Machine-learning estimates, not calculations

Formula & Theory & Remark & Result \\
\hline
ZrTe(10$\bar{1}$1) on top of CuS(0001) & ML-estimated r2SCAN+rVV10 & - & separation work 2.49 J m⁻² \\
Pm-3m ThTe(110) on P-3m1 Co2AlSi2(01-11) & ML-estimated r2SCAN+rVV10 & - & separation work 2.52 J m⁻² \\
P63/mmc Ti2AlC(0001) on C2/m Sr2Ru3O10(10-1) & ML-estimated r2SCAN+rVV10 & - & separation work 6.68 J m⁻² \\
trigonal SiO$_{2}$(10$\bar{1}$0) on top of ZrS$_{2}$(0001) & ML-estimated r2SCAN+rVV10 & - & separation work 1.05 J m⁻² \\
ZrB$_{12}$(110) on top of Pd$_{5}$B$_{2}$(100) & ML-estimated r2SCAN+rVV10 & - & separation work 3.24 J m⁻² \\
Cu(110) on top of Rb$_{2}$Se(110) & ML-estimated r2SCAN+rVV10 & this method failed a lab check: work of separation & separation work 0.81 J m⁻² \\
Pd(001) on V2O5(001) (shcherbinaite structure) & ML-estimated r2SCAN+rVV10 & this method failed a lab check: a work of adhesion's change between two substrates & ideal work of separation (W$_{sep}$) 0.98 J m⁻² \\
TaS$_{2}$(0001) on top of PtCoO$_{2}$(0001) & ML-estimated r2SCAN+rVV10 & - & separation work 3.32 J m⁻² \\
WN(10$\bar{1}$0) on top of AgScSe$_{2}$(10$\bar{1}$0) & ML-estimated r2SCAN+rVV10 & this method failed a lab check: work of separation & separation work 0.43 J m⁻² \\
CuTe(001) on top of Mg(0001) & ML-estimated r2SCAN+rVV10 & - & separation work 0.61 J m⁻² \\
ScS(100) on top of CdTe(110) & ML-estimated r2SCAN+rVV10 & this method failed a lab check: work of separation & separation work 0.41 J m⁻² \\
Ti$_{3}$AlC$_{2}$(0001) on top of Si$_{3}$Ge(112) [diamond structure (110)] & ML-estimated r2SCAN+rVV10 & this method failed a lab check: work of separation & separation work 3.84 J m⁻² \\
Na$_{2}$O(111) on top of Na$_{2}$Te(111) & ML-estimated r2SCAN+rVV10 & - & separation work 0.35 J m⁻² \\
TmOI(001) on top of Sr$_{2}$ZnN$_{2}$(110) & ML-estimated r2SCAN+rVV10 & - & separation work 0.36 J m⁻² \\
P-3m1 MgI2(0001) on Cmcm DyCl3(021) & ML-estimated r2SCAN+rVV10 & - & separation work 0.11 J m⁻² \\
Y$_{2}$C(0001) on top of BaMg$_{2}$Bi$_{2}$(10$\bar{1}$1) & ML-estimated r2SCAN+rVV10 & this method failed a lab check: work of separation & separation work 1.08 J m⁻² \\
Ir(001)–Al$_{2}$SiO$_{5}$(001) interface & ML-estimated r2SCAN+rVV10 & this method failed a lab check: a work of adhesion's change between two substrates & ideal work of separation (W$_{sep}$) 1.28 J m⁻² \\
HfTe$_{2}$(0001) on top of ThCu$_{2}$P$_{2}$(0001) & ML-estimated r2SCAN+rVV10 & this method failed a lab check: work of separation & separation work 0.85 J m⁻² \\
TiSb$_{2}$(110) on top of Y$_{2}$C(10$\bar{1}$4) & ML-estimated r2SCAN+rVV10 & - & separation work 1.96 J m⁻² \\
ScRh$_{3}$(110) on top of NdRhO$_{3}$(100) & ML-estimated r2SCAN+rVV10 & this method failed a lab check: work of separation & separation work 3.41 J m⁻² \\
Cu(110) on top of TaP(001) & ML-estimated r2SCAN+rVV10 & - & separation work 4.02 J m⁻² \\
Mg(0001) on WO3(010) (monoclinic tungsten trioxide structure) & ML-estimated r2SCAN+rVV10 & this method failed a lab check: a work of adhesion's change between two substrates & ideal work of separation (W$_{sep}$) 1.92 J m⁻² \\
Sr$_{2}$TiO$_{4}$(001) on top of BaSrTi$_{2}$O$_{6}$(110) [perovskite (100)] & ML-estimated r2SCAN+rVV10 & - & separation work 3.01 J m⁻² \\
FePt(001) on top of LaCuOS(102) & ML-estimated r2SCAN+rVV10 & this method failed a lab check: work of separation & separation work 2.05 J m⁻² \\